Machine-learning estimates for real and hypothetical materials (not calculations):

When orthorhombic C4H7ClN2Na2O4Se (Imma) is calculated with ML-r2SCAN+rVV10 shifted to the HSE06 gap, the direct-transition absorption onset at α = 10 × 10⁴ cm⁻¹ is 3.9 eV.